Machine-learning estimates, not calculations

With ML-estimated r²SCAN+rVV10, we obtain for P-3m1 Ta2C(10-10) on P21/c Ba2Bi2O5(100) (remark: this method failed a lab check: work of separation) an ideal work of separation of 2.25 J/m2. Calculations on face-centered cubic Al (111)/bct In (110) with ML-estimated r²SCAN+rVV10 yield an ideal work of separation of 1.15 J/m2. With ML-estimated r²SCAN+rVV10, we obtain for hexagonal Zn (10-10)/tetragonal KAgO (110) (remark: this method failed a lab check: work of separation) an ideal work of separation of 0.6 J/m2. Calculations on RuAl(110) on Si2N2O(110) (sinoite structure) with ML-estimated r²SCAN+rVV10 (remark: this method failed its lab check) yield an ideal work of separation of 2.1 J/m2. With ML-estimated r²SCAN+rVV10, we obtain for orthorhombic Mo2C (111)/hexagonal VP (10-10) an ideal work of separation of 3.36 J/m2. With ML-estimated r²SCAN+rVV10, we obtain for orthorhombic MgSiN2 (010)/tetragonal Ba3SiO5 (001) an ideal work of separation of 1.49 J/m2. With ML-estimated r²SCAN+rVV10, we obtain for body-centered cubic Li (110)/hexagonal Cr2AlC (0001) an ideal work of separation of 2.2 J/m2. Calculations on Fm-3m YSb(100) on I4/mcm KN3(001) with ML-estimated r²SCAN+rVV10 (remark: this method failed a lab check: work of separation) yield an ideal work of separation of 0.58 J/m2. With ML-estimated r²SCAN+rVV10, we obtain for trigonal SrMg2As2 (0001)/trigonal SrGeTeO6 (11-22) an ideal work of separation of 1.55 J/m2. Calculations on cubic TiRu (110)/cubic CdSe (110) with ML-estimated r²SCAN+rVV10 (remark: this method failed a lab check: work of separation) yield an ideal work of separation of 2.09 J/m2. Calculations on orthorhombic ScSi (111)/rhombohedral Sr3P2O8 (01-15) with ML-estimated r²SCAN+rVV10 (remark: this method failed a lab check: work of separation) yield an ideal work of separation of 1.23 J/m2. With ML-estimated r²SCAN+rVV10, we obtain for pyrite CuS2 (100)/cubic CoAl2O4 (100) (remark: this method failed a lab check: work of separation) an ideal work of separation of 1.09 J/m2. Calculations on cubic LaZn (110)/oP10-CrB4 (101) with ML-estimated r²SCAN+rVV10 yield an ideal work of separation of 2.74 J/m2. With ML-estimated r²SCAN+rVV10, we obtain for cubic Laves phase LuIr2 (111)/α-B6O (0001) (remark: this method failed a lab check: work of separation) an ideal work of separation of 4.81 J/m2. Calculations on P-6m2 InSe(0001) on I4/mmm Bi2O2Se(112) with ML-estimated r²SCAN+rVV10 yield an ideal work of separation of 0.31 J/m2. With ML-estimated r²SCAN+rVV10, we obtain for P63/mmc AuSn(0001) on R-3m Bi3Se4(0001) an ideal work of separation of 0.65 J/m2. With ML-estimated r²SCAN+rVV10, we obtain for hexagonal MoC (11-20)/rhombohedral NiS (10-11) an ideal work of separation of 3.33 J/m2. With ML-estimated r²SCAN+rVV10, we obtain for Ba(110) on NbSi2(11−21) (C40 structure) (remark: this method has passed no lab check, and failed one on pairs that react) an ideal work of separation of 1.85 J/m2. Calculations on fcc Cu (110)/hexagonal Nb4AlC3 (0001) with ML-estimated r²SCAN+rVV10 yield an ideal work of separation of 3.75 J/m2. With ML-estimated r²SCAN+rVV10, we obtain for P6/mmm YbSi2(10-11) on Cmcm NiB(111) an ideal work of separation of 2.39 J/m2. Calculations on Pm-3m NdCd(100) on P4/mmm NbRu(101) with ML-estimated r²SCAN+rVV10 yield an ideal work of separation of 3.04 J/m2. Calculations on AgMg(110) on Hf-ended HfB2(0001) (aluminium diboride structure) with ML-estimated r²SCAN+rVV10 (remark: this method has passed no lab check, and failed one on pairs that react) yield an ideal work of separation of 3.01 J/m2. With ML-estimated r²SCAN+rVV10, we obtain for hexagonal AlB2 (10-11)/body-centered cubic V (100) an ideal work of separation of 4.61 J/m2. Calculations on P42/nmc ZrO2(001) on P4/nmm PbClF(001) with ML-estimated r²SCAN+rVV10 yield an ideal work of separation of 0.34 J/m2.